OK so Cl<sub>18</sub>Gd<sub>3</sub>IK<sub>10</sub> has an ML-estimated C11 of 24.4 GPa.
OK so Ba<sub>4</sub>Cl<sub>2</sub>Mn<sub>3</sub>O<sub>8</sub> has an ML-estimated C11 of 144 GPa.